# Values estimated by a neural network for materials that may not exist (not calculations)

We ran ML-r2SCAN+rVV10 on MgInAlTe4 (space group I-4) (at 300 K) and found that its lattice contribution to thermal conductivity in the isotopically pure limit is 4 W m⁻¹ K⁻¹.

We ran ML-r²SCAN on a CoAl/InP(001) Schottky contact and found that its specific interfacial energy is 1.2 J/m2.

When a Cu vacancy defect (VCu) in LaCuSeS (space group P2_1/c, no. 14) (optimal growth conditions for forming the defect) is calculated with ML-r2SCAN with HSE06 band edges (remark: further charges may be stable), the defect formation energy E^f for a mid-gap Fermi level is -0.1 eV.

When the (11-1) facet of SrCuScOSe2 (space group P-1, no. 2) (from the bulk band edges) is calculated with ML-HSE, the valence band maximum below the vacuum level is 4.9 eV.

When the (110) facet of AlTi3Mo2N3 (space group P4/mmm, no. 123) is calculated with ML-r²SCAN, the workfunction is 3.5 eV.

We ran ML-HSE06+SOC on the junction between ZnSTe (81.25% Te) and In0.25Ga0.75P0.375Sb0.625 on a (001) GaAs substrate (remark: this method failed a lab check) and found that its conduction band offset (second layer relative to the first layer) is -0.4 eV.

We ran ML-HSE06+SOC on the junction between AlGaSb (81.25% Al) and InAsP (87.5% P) on a (110) InP substrate (remark: this method failed a lab check) and found that its valence band offset (first layer relative to the second layer) is 0.9 eV.

We ran ML-r²SCAN on amorphous aluminum hafnium silicon oxide (Hf/(Al+Hf+Si) = 0.33, Si/(Al+Hf+Si) = 0.04) (remark: a learned potential made the glass) and found that its DC dielectric constant is 12.

When InGa13N14 (space group Pnma) is calculated with ML-r²SCAN, the predicted energy gap is 1.9 eV.

We ran ML-r²SCAN on the (001) facet of Zr2TiSi (space group P4_2/n, no. 86) and found that its workfunction is 3.8 eV.

When Mn3V4Ge4Rh18W3 (space group I4/mmm, no. 139) is calculated with ML-r²SCAN, the Drude plasma frequency is 2.9 eV.

When the (010) facet of CaBi2O4 (space group Cm, no. 8) is calculated with ML-r2SCAN+rVV10, the valence band maximum below the vacuum level is 4.9 eV.

We ran ML-r²SCAN on TiIr4C3 (space group P-6m2, no. 187) and found that its bulk modulus K is 339 GPa.

When a Re2P/H-terminated diamond(110) Schottky contact is calculated with ML-r2SCAN with HSE06 band edges (remark: this method failed a lab check), the n-type SBH is 4.9 eV.

When Ba6Sr12ZrPb2O24 (space group C2/c, no. 15) is calculated with ML-HSE, the low-frequency dielectric constant is 20.

When P63/mmc V2AlC(0001) on Fm-3m CdF2(111), fit 2 is calculated with ML-r2SCAN+rVV10 (remark: this method failed a lab check), the work of interfacial separation is 2.2 J/m2.

We ran ML-HSE on amorphous Si83Sr17 oxide (remark: a learned potential made the glass) and found that its predicted bandgap energy with band tails included is 5.5 eV.

When CePdSi (space group P4/nmm, no. 129) is calculated with ML-r2SCAN+rVV10, the bulk modulus K is 89 GPa.

We ran ML-r²SCAN on amorphous B84Co16 oxide (remark: a learned potential made the glass) and found that its DC dielectric constant is 4.4.

We ran ML-r2SCAN+rVV10 on amorphous P–Se–S (10 at.% P, 71 at.% Se and 19 at.% S) (remark: a learned potential made the glass) and found that its material density is 3.6 g/cc.

We ran ML-r2SCAN+rVV10 with HSE06 band edges on GaSb(100) on InI(010) and found that its valence band offset (film relative to the substrate) is 0.8 eV.

When RbRhTeO6 (space group P312) (temperature: 300) is calculated with ML-r²SCAN, the direction-averaged phonon thermal conductivity of the isotopically pure crystal at 300 K from the Boltzmann transport equation with r2SCAN is 5 W m⁻¹ K⁻¹.

When HfNiCu2 (space group Pmmn, no. 59) is calculated with ML-r²SCAN, the rigidity modulus is 52 GPa.

We ran ML-r²SCAN on RbCaAsO4 (space group Cmcm, no. 63) (300 K) and found that its lattice contribution to thermal conductivity in the isotopically pure limit is 3.0 W m⁻¹ K⁻¹.